Estimates, from a fitted model

Columns: ML-estimated volume modulus [GPa]; ML-estimated enthalpy of formation [eV/atom]
CaMgAs2O7: 100, -2.29
BaMnH9: 27, -0.18
Co3TaO7: 200, -1.84
NaAlGe2O6: 120, -2.42
ScMnO2 [R-3m]: 140, -2.89
In0.05Ga0.95Sb: 55, -0.21
NiSi12 (nickel silicide): 100, -0.04
InClO: 37, -1.70